{"compound": "interface of AlAs0.125P0.75Sb0.125 with AlxGa1−xAs (x = 0.4375), pseudomorphic on InP(110)", "method": "ML-HSE06 with spin–orbit coupling", "estimated E_g(AlAs0.125P0.75Sb0.125) [eV]": 1.34}
{"compound": "zirconium rhodium silicide (Zr2Rh2Si)", "space_group": "Immm, #71", "method": "ML-r²SCAN", "interband ε_2 at 5 eV": 10.8}
{"compound": "TaPt2Mn8Al intermetallic", "space_group": "P3m1, #156", "method": "ML-r²SCAN", "speed of sound (transverse waves) [km s⁻¹]": 2.69}
{"compound": "sodium lithium sulfide (NaLiS3)", "space_group": "P-1, #2", "system": "(001) face, from the bulk band edges", "method": "ML-r²SCAN", "conduction band minimum below the vacuum level [eV]": 2.88}
{"compound": "Cd6Fe2Hg", "space_group": "Immm", "method": "ML-r²SCAN", "magnetic energy difference ΔE = E_other − E_FM (lowest-energy other order) [meV per magnetic atom]": -20}
{"compound": "Cr6O13", "space_group": "Fmmm", "method": "ML-r²SCAN", "spin polarization ratio at the Fermi energy (absolute value) [%]": 89.8}
{"compound": "ScCa2Sn intermetallic", "space_group": "P4/mmm, #123", "method": "ML-r²SCAN", "universal anisotropy": 0.29}
{"compound": "interface of ZnxCd1−xTe (x = 0.0625) with HgxCd1−xTe (x = 0.4375), pseudomorphic on CdTe(001)", "method": "ML-HSE06 with spin–orbit coupling", "estimated E_g(Zn0.0625Cd0.9375Te) [eV]": 1.27}
{"compound": "MnCoB2", "space_group": "Pmn21", "method": "ML-r²SCAN", "μ_0M_s [T]": 0.872}
{"compound": "Hf2Ni3 intermetallic", "space_group": "C2/m, #12", "method": "ML-r²SCAN", "D(E_F) [per eV per atom]": 0.556}
{"compound": "Ba5TeS4", "space_group": "P63/mmc, #194", "method": "ML-r²SCAN+rVV10", "hole DOS mass m_dh [m_e]": 1.57}
{"compound": "Ba4Co2Cu4Pd5Pt11", "space_group": "C2/c", "method": "ML-r²SCAN", "P-wave velocity V_P [km s⁻¹]": 3.94}
{"compound": "SiN3SO2F3", "space_group": "P21/c, #14", "method": "ML-r²SCAN", "r2SCAN band gap without spin-orbit coupling [eV]": 5.27}
{"compound": "La5Te2Au5", "space_group": "C2/m, #12", "method": "ML-r²SCAN", "r.m.s. Fermi speed [×10⁵ m/s]": 3.05}
{"compound": "orthorhombic KCuO2(110)/cubic BaTe(100)", "method": "ML-r²SCAN+rVV10 with HSE06 band edges", "conduction band offset (KCuO2 relative to BaTe) [eV]": -1.14}
{"compound": "sodium cobalt molybdenum oxide (NaCoMo2O8)", "space_group": "C2/c, #15", "method": "ML-r²SCAN+U", "upper limit of the phonon spectrum [1/cm]": 1000}
{"compound": "Zr2InB2", "space_group": "P-6m2", "method": "ML-r²SCAN", "R at λ = 450 nm [%]": 47.8}
{"compound": "Sr8Li2Nb7S3O20", "space_group": "R-3m, #166", "method": "ML-r²SCAN", "r.m.s. Fermi speed [×10⁵ m/s]": 3.62}
{"compound": "KGa(NH2)4", "space_group": "C2221, #20", "method": "ML-r²SCAN shifted to the HSE06 gap", "photon energy at which the direct absorption coefficient reaches 1 μm⁻¹ [eV]": 4.65}
{"compound": "spinel Sc2MgS4", "system": "for T = 300 K", "method": "ML-r²SCAN", "Λ_median of heat-carrying phonons [nm]": 106}
{"compound": "PdCu2Pt4 intermetallic", "space_group": "I4/mmm, #139", "method": "ML-r²SCAN", "maximum plasma frequency [eV]": 5.86}
{"compound": "FeAg4 intermetallic", "space_group": "C2/m, #12", "method": "ML-r²SCAN", "cohesive energy (E_coh) [eV per atom]": 3.08}
{"compound": "orthorhombic BaTiO3(100)/monoclinic As2Se3(010)", "method": "ML-r²SCAN+rVV10 with HSE06 band edges", "conduction band offset (BaTiO3 relative to As2Se3) [eV]": 0.21}
{"compound": "LuNi5P3Pd", "space_group": "Pmmn", "method": "ML-r²SCAN", "elastic constant C11 [GPa]": 277}
{"compound": "Na4NiP2S8", "space_group": "P-1, #2", "method": "ML-r²SCAN+rVV10 shifted to the HSE06 gap", "V_d": 18.2}
{"compound": "WO(PO4)", "space_group": "Pna21, #33", "method": "ML-r²SCAN+U shifted to the HSE06 gap", "long-wavelength refractive index": 2.18}
{"compound": "erbium cobalt indium germanide (Er4Co2InGe4)", "space_group": "C2/m, #12", "method": "ML-r²SCAN", "interband ε_2 at 3 eV": 16.1}
{"compound": "manganese iron carbide (Mn2Fe3C3)", "space_group": "Immm, #71", "method": "ML-r²SCAN", "phonon free energy at 200 K [meV/atom]": 56.3}
{"compound": "Ti3FePtRh4", "space_group": "R-3m", "method": "ML-r²SCAN", "DOS at E_F [per eV per atom]": 0.611}
{"compound": "V3InZr4 intermetallic", "space_group": "Pmmm, #47", "method": "ML-r²SCAN", "elastic constant C44 [GPa]": 61.6}
{"compound": "MgCrTi(PO4)3", "space_group": "R3c", "method": "ML-r²SCAN+U", "elastic constant C11 [GPa]": 241}
{"compound": "InGe2NbO8", "space_group": "I-4m2, #119", "method": "ML-r²SCAN", "estimated dE_g/d ln V [eV]": -6.24}